Calculated results with some random noise added

Q: What does approximate HSE give for boron incorporated on the beryllium sublattice paired with hydrogen in an interstitial position in wurtzite beryllium monoxide?
A: The transition level below conduction band (+2/0) is 5.05 eV.

Q: What does approximate HSE give for Hf on Al's site next to interstitial H in wurtzite AlN in P63mc (remark: at or just beyond a band edge in HSE06)?
A: The transition level below conduction band (-1/-2) is -0.26 eV.

Q: What does approximate HSE give for magnesium incorporated on the aluminum sublattice paired with yttrium incorporated on the aluminum sublattice in α-aluminum(III) oxide?
A: The transition level below conduction band (0/-1) is 7.15 eV.

Task: estimate the approximate HSE result for fluorine incorporated on the oxygen sublattice paired with a silicon vacancy in low quartz (silicon(IV) oxide).
Answer: transition level below conduction band (-1/-2) 3.08 eV

Task: estimate the approximate HSE result for La on Zr's site next to Sr on Zr's site in monoclinic ZrO2 in P21/c (remark: the host may rearrange around La_Zr–Sr_Zr(-1)).
Answer: transition level below conduction band (-1/-3) 3.78 eV

Q: What does approximate HSE give for substitutional carbon paired with hydrogen in an interstitial position in elemental silicon?
A: The transition level below conduction band (0/-1) is 0.1 eV.

Q: What does approximate HSE give for nitrogen in an interstitial position in m-hafnium(IV) oxide (remark: N_i(-3) can rearrange into a lower defect; the host may rearrange around N_i(-3); N_i can rearrange into a lower defect)?
A: The transition level below conduction band (-1/-3) is 2.26 eV.

Q: What does approximate HSE give for hydrogen in an interstitial position in gallium monophosphide?
A: The transition level below conduction band (+1/-1) is 1.27 eV.

Task: estimate the approximate HSE result for antimony incorporated on the silicon sublattice paired with oxygen in an interstitial position in zinc blende SiGe in F-43m, No. 216 (ordered alloy structure).
Answer: transition level below conduction band (+1/-1) 0.17 eV

Q: What does approximate HSE give for copper incorporated on the gallium sublattice paired with zinc incorporated on the gallium sublattice in gallium monoarsenide?
A: The transition level below conduction band (0/-1) is 0.79 eV.